- Sr2CaCd3Si3Se12 (C2/m): ML-r2SCAN and r2SCAN+rVV10 high-frequency dielectric constant 5.99
- Na3Te2 (R-3m), (01-12) surface: ML-r2SCAN surface energy 0.21 J m⁻²